Machine-learning estimates, not calculations

{"formula": "Ir(100) [Fm-3m] covered by LuMg(110) [Pm-3m]", "xc": "surrogate r2SCAN+rVV10", "separation work [J/m^2]": 5.39}
{"formula": "Ir3Si(001) [I4/mcm] covered by Fe(110) [Im-3m]", "xc": "surrogate r2SCAN+rVV10", "separation work [J/m^2]": 5.2}
{"formula": "NaH(100) [Fm-3m] covered by Ga2O3(10-11) [R-3c]", "xc": "surrogate r2SCAN+rVV10", "separation work [J/m^2]": 0.99}
{"formula": "I4/mmm SrGa4(103) on Cmcm Hf3AlN(010)", "xc": "surrogate r2SCAN+rVV10", "separation work [J/m^2]": 2.87}
{"formula": "Ti-ended Ti3AlC2(0001)/Cu(111) interface", "xc": "surrogate r2SCAN+rVV10", "remark": "this method has passed no lab check, and failed one on pairs that react", "ideal work of separation (W_sep) [J/m^2]": 4.12}
{"formula": "Cu(110) [Fm-3m] covered by Bi2Ir2O7(110) [Fd-3m]", "xc": "surrogate r2SCAN+rVV10", "separation work [J/m^2]": 2.48}
{"formula": "MgO2H2(0001) [P-3m1] covered by In(110) [I4/mmm]", "xc": "surrogate r2SCAN+rVV10", "remark": "this method failed a lab check: work of separation", "separation work [J/m^2]": 0.31}
{"formula": "Pm-3n Nb3Sn(100) on I-42m NiSi3P4(100)", "xc": "surrogate r2SCAN+rVV10", "remark": "this method failed a lab check: work of separation", "separation work [J/m^2]": 3.4}
{"formula": "ThO2(111) [Fm-3m] covered by GdAlO3(110) [Pnma]", "xc": "surrogate r2SCAN+rVV10", "separation work [J/m^2]": 1.02}
{"formula": "BaNb2O6(001) [C2221] covered by Nb4N5(100) [I4/m]", "xc": "surrogate r2SCAN+rVV10", "remark": "this method failed a lab check: work of separation", "separation work [J/m^2]": 1.76}
{"formula": "P63/mmc Ti2GaN(0001) on P4/mbm RbAlF4(100)", "xc": "surrogate r2SCAN+rVV10", "remark": "this method failed a lab check: work of separation", "separation work [J/m^2]": 0.66}
{"formula": "LaAlO3(11−20)/CuPd(110) interface", "xc": "surrogate r2SCAN+rVV10", "remark": "this method failed a lab check: a work of adhesion's change between two substrates", "ideal work of separation (W_sep) [J/m^2]": 1.41}